Machine-learning estimates, not calculations

compound, symmetry, case, method, remark, result
HfSiO4, I41/amd, single Sr atom replacing Hf adjacent to a single B atom replacing Si, ML-HSE06, -, binding energy (positive if they attract) (B_Si(0) + Sr_Hf(-1) → B_Si–Sr_Hf(-1)) 1.56 eV
Cu2O, Pn-3m, single C interstitial immediately neighbouring a single Zn atom replacing Cu, ML-estimated HSE06, shallow levels aren't counted, energy of the +1/0 transition above the valence band top 0.7 eV
3C-SiC, -, Mg_C-Ti_C complex, ML-predicted HSE06, -, binding energy (Fermi level at mid-gap) 1.37 eV
wurtzite AlN, P63mc, first-neighbour pair formed by one Ge atom in place of a host Al atom and the Na interstitial, ML-predicted HSE06, -, charge-conserving binding energy for Ge_Al(+1) + Na_i(+1) → Ge_Al–Na_i(+2) -0.54 eV
tetragonal SrTiO3, I4/mcm, C substituting for O as a nearest neighbour of an extra Cl atom between lattice sites, estimated HSE06, -, fixed-charge binding energy (q = -3) 0.03 eV
silicon, -, Li_i interstitial beside interstitial hydrogen, estimated HSE06, -, energy released by the reaction H_i(+1) + Li_i(+1) → H_i–Li_i(+2) -0.31 eV
hexagonal La2O3, -, substitutional fluorine on the oxygen sublattice next to tungsten in place of one lanthanum atom, ML-predicted HSE06, -, binding energy in the neutral charge state 0.86 eV
bixbyite Y2O3, -, -4 state of vacancy-assisted Sr on Y sites (with V_Y), ML-estimated r2SCAN, -, hopping barrier for long-range diffusion 2.7 eV
germanium, -, Cu replacing a Ge atom paired with In substituting for Ge, ML-HSE06, -, binding energy for all-neutral constituents 0.65 eV
monoclinic HfO2, P21/c, Nb_Hf-Ti_Hf complex, ML-HSE06, -, binding energy associated with Nb_Hf(-1) + Ti_Hf(-1) → Nb_Hf–Ti_Hf(-2) -0.17 eV
bixbyite In2O3, Ia-3, one Te atom in place of a host O atom immediately neighbouring an empty In lattice site, ML-HSE06, -, binding energy (attraction positive) for Te_O(0) + v_In(0) → Te_O–v_In(0) 4.06 eV
β-Si3N4, -, nearest-neighbour configuration of Sn occupying one Si site and the Si monovacancy, estimated HSE06, -, binding energy evaluated at the valence band's top 1.29 eV
NiSi, -, "Mg_Si + V_Si complex, orthorhombic", ML-estimated r2SCAN, -, hopping barrier for long-range diffusion 1.95 eV
quartz-type GeO2, -, Nb_Ge-V_O pair, ML-estimated HSE06, -, binding energy of the -1 complex 0.35 eV
α-Al2O3, R-3c, Sn at a site normally held by Al and Mg substituting for Al on neighbouring sites, ML-predicted HSE06, -, binding energy for all-neutral constituents 5.82 eV
m-ZrO2, -, single Ta atom replacing Zr immediately neighbouring a single As atom replacing O, ML-predicted HSE06, -, energy released by the reaction As_O(-1) + Ta_Zr(+1) → As_O–Ta_Zr(0) 0.6 eV
zinc-blende BAs, -, Re_B-Li_i complex, ML-estimated HSE06, shallow levels aren't counted, ε(+2/+1) − E_V 0.57 eV
"crystalline InGaZnO4, with Ga and Zn ordered in rows", -, complex of F replacing an O atom and substitutional Fe on the In sublattice, estimated HSE06, -, "binding energy, neutral complex from neutral partners 1.02 eV"
cassiterite (SnO2), -, Fe occupying one Sn site as a nearest neighbour of a single Ca atom replacing Sn, ML-estimated HSE06, -, stabilization energy of the pair in Ca_Sn(-2) + Fe_Sn(0) → Ca_Sn–Fe_Sn(-2) 0.23 eV
beta-Ga2O3, C2/m, H_i-Li_i complex, ML-estimated HSE06, -, binding energy in the neutral charge state 0.03 eV
zinc-blende GaP, F-43m, "N on P's site next to interstitial vanadium (V, which isn't a vacancy)", ML-estimated HSE06, shallow levels aren't counted, (0/−1) charge transition level above the VBM 2.1 eV
Co, P63/mmc, "vacancy-assisted B on Co sites (with V_Co), hcp", surrogate r2SCAN, -, migration barrier 0.85 eV
wurtzite GaN, P63mc, one F atom in place of a host N atom as a nearest neighbour of Y substituting for Ga, estimated HSE06, -, binding energy of the complex formed via F_N(+2) + Y_Ga(0) → F_N–Y_Ga(+2) 0.51 eV
ZnTe, F-43m, "Fe in interstitial configuration in charge state 0, zinc-blende", surrogate r2SCAN, -, energy barrier for diffusion (excluding formation) 0.52 eV